{"compound": "hexagonal K2ZrGe3O9", "space_group": "No. 176", "system": "V_K defect", "method": "ML-DD-RSH-CAM", "remark": "further charges may be stable", "acceptor level (0/-1) above Ev [eV]": 2.51}
{"compound": "tetragonal BaAu3GaS4", "space_group": "No. 141", "method": "ML-DFT (r2SCAN)", "electron effective mass [mₑ]": 0.41}
{"compound": "orthorhombic Sc6BiP4", "space_group": "No. 31", "method": "ML-r2SCAN+D4", "E_f [eV per atom]": -1.42}
{"compound": "monoclinic ReIBr4Cl", "space_group": "No. 9", "method": "ML-r2SCAN+rVV10", "modulus of elasticity in shear [GPa]": 6.0}
{"compound": "monoclinic Mg2Ga3Ag5", "space_group": "No. 6", "method": "ML-DFT (r2SCAN)", "predicted Eg [eV]": 0.00}
{"compound": "cubic Zn2MnSi", "space_group": "No. 225", "method": "ML-DFT (r2SCAN)", "mean linear CTE at 300 K [10⁻⁶/K]": 21.4}
{"compound": "Fe5Si3/Si(001) metal-semiconductor junction, with segregated P", "method": "ML-r2SCAN with HSE06 band edges", "remark": "this method failed a lab check", "Schottky barrier to the conduction band [eV]": 0.50}
{"compound": "monoclinic NbAsO5 (niobyl arsenate)", "space_group": "No. 5", "method": "ML-DD-r2SCANH with spin-orbit coupling", "predicted Eg [eV]": 5.44}